Surrogate-model predictions

## WSe2 (P63/mmc), As migration by the interstitial mechanism, bulk 2H, charge +1
surrogate HSE results
migration barrier: 1 eV

## zinc sulfide (F-43m, no. 216), diffusion of interstitial tin, zinc-blende, charge state +1
ML-predicted r²SCAN results
migration barrier: 0.83 eV

## alumina (R-3c, no. 167), diffusion of interstitial rhenium, corundum, charge state +2
estimated r²SCAN results
migration barrier: 3.4 eV

## ZrO2 (P42/nmc), B migration by the interstitial mechanism, tetragonal, charge +1
ML-HSE results
migration barrier: 1.32 eV

## ZnSe (F-43m), Sn migration by the vacancy mechanism, zinc-blende, on Zn's site, paired with a vacancy of Zn, charge 0
ML-estimated HSE results
migration barrier: 1.68 eV

## gallium nitride (P63mc, no. 186), vacancy-assisted diffusion of substitutional tantalum on gallium sites, wurtzite, charge state -1
ML-r²SCAN results
migration barrier: 2.56 eV

## gallium antimonide (F-43m, no. 216), diffusion of interstitial carbon, zinc-blende, charge state -2
ML-estimated HSE results
migration barrier: 0.87 eV

## aluminum arsenide (F-43m, no. 216), vacancy-assisted diffusion of substitutional nitrogen on arsenic sites, zinc-blende, charge state -3
surrogate r²SCAN results
migration barrier: 3.05 eV

## disilicon dinitride oxide (Cmc21, no. 36), diffusion of interstitial strontium, orthorhombic, charge state +2
estimated r²SCAN results
migration barrier: 1.1 eV

## silicon carbide (P63mc, no. 186), vacancy-assisted diffusion of substitutional hafnium on silicon sites, 4H, charge state +4
estimated r²SCAN results
migration barrier: 4.16 eV

## hafnium oxide (Pca21, no. 29), vacancy-assisted diffusion of substitutional manganese on hafnium sites, polar orthorhombic, charge state -4
ML-estimated r²SCAN results
migration barrier: 2.67 eV

## boron nitride (P63/mmc, no. 194), diffusion of interstitial palladium, hexagonal, charge state +2
ML-estimated HSE results
migration barrier: 0.46 eV